formula	symmetry	system	functional	remark	E<sub>form</sub> (E<sub>F</sub> at midgap) [eV]
orthorhombic Ba<sub>4</sub>Si<sub>3</sub>O<sub>10</sub>	Fmm2, no. 42	Al<sub>Si</sub>, in the growth limit that most favours this defect	ML-r2SCAN with HSE06 band edges	further charges may be stable	-0.08
rhombohedral Sn<sub>4</sub>OSe<sub>3</sub>	R3m, no. 160	Se<sub>Sn</sub>, in the growth limit that most favours this defect	ML-r2SCAN+rVV10 with HSE06 band edges	further charges may be stable	1.43